Predictions of a model fitted to DFT (not first-principles results).

ML-r2SCAN gives Zr$_2$Ta$_7$Be$_4$Ga$_2$C$_4$ in R3m, no. 160 a room-temperature resistivity of 35.4 μΩ-cm.